Sc2Ta2Sn5IrF15 (P3m1)
functional: ML-r2SCAN+rVV10
elastic stiffness constant C13: 24 GPa